Crystal & Symmetry & Theory & Interband part of Im ε(ω) at a photon energy of 1 eV \\
\hline
As2Cu & #58 & ML-r2SCAN meta-GGA & 24 \\
Ca2Ir4GeAs3 & P-4m2 & ML-r2SCAN meta-GGA & 37 \\
AgAu4Sn12 & #204 & ML-r2SCAN meta-GGA & 62 \\
Cu4Pb2S5 & R-3m & ML-r2SCAN meta-GGA & 6 \\
Zn2NiGe4As12Pt3 & Cmce & ML-r2SCAN meta-GGA & 16 \\
La3Sc2Ga9 & Immm & ML-r2SCAN meta-GGA & 32 \\
As3AuIr4La2 & #115 & ML-r2SCAN meta-GGA & 26 \\
CoSr3Zn & #12 & ML-r2SCAN meta-GGA & 26 \\
Au2RhZn & #65 & ML-r2SCAN meta-GGA & 27 \\
Cu6S3Se4Sn2Te & #160 & ML-r2SCAN+rVV10 & 8 \\
Mg13Ru3 & #167 & ML-r2SCAN meta-GGA & 30 \\
Cl6LiPbRb2 & #225 & ML-r2SCAN meta-GGA & 0.15 \\
NaCl-type STm & - & ML-r2SCAN+rVV10 & 1.7 \\
Ir7Si8 & #129 & ML-r2SCAN meta-GGA & 14 \\
C4Hf3Mn & #2 & ML-r2SCAN meta-GGA & 23 \\
Sc2SbN & P4/nmm & ML-r2SCAN meta-GGA & 13 \\